# A fitted model's guesses for materials that may not exist

Calculations on Fm-3m SrF2(111) on I41/a CaZnF4(112) with ML-r2SCAN+rVV10 with HSE06 band edges yield a conduction offset (film less substrate) of 1.31 eV.

Calculations on Cmcm InBr(010) covered by I-42d CuAlTe2(110) with ML-r2SCAN+rVV10 with HSE06 band edges yield a conduction offset (film less substrate) of 0.83 eV.

Calculations on C2/m Ga2O3(100) covered by Pnma SrHfO3(010) with ML-r2SCAN+rVV10 with HSE06 band edges yield a conduction offset (film less substrate) of 1.82 eV.

Calculations on Fm-3m CaS(100) on R-3m Ba2PCl(10-14) with ML-r2SCAN+rVV10 with HSE06 band edges yield a conduction offset (film less substrate) of 0.23 eV.